Surrogate-model predictions

1. o-HfO2 [#29], manganese-on-hafnium substitution paired with a molybdenum-on-hafnium substitution: ML-HSE (remark: shallow levels aren't counted) (−5/−6) CTL above the VBM 5.71 eV
2. monoclinic ZrO2 [P21/c], In on Zr's site next to Sn on Zr's site: ML-HSE (remark: shallow levels aren't counted) (−1/−3) CTL above the VBM 4.33 eV
3. corundum (Al2O3), sulfur-on-oxygen substitution paired with a missing oxygen atom: surrogate HSE (remark: shallow levels aren't counted) (+1/0) CTL above the VBM 4.27 eV
4. rhombohedral YOF [#166], niobium–vacancy pair moving on the yttrium sublattice, -1 charge state: ML-estimated r²SCAN migration barrier 3.44 eV